Rough figures, taken from calculations and perturbed at random

When Sc_Hf–Sc_Hf in polar orthorhombic HfO2 [Pca2_1] is calculated with approximate HSE06, the binding energy (positive if they attract) (Sc_Hf(0) + Sc_Hf(0) → Sc_Hf–Sc_Hf(0)) is 1.18 eV.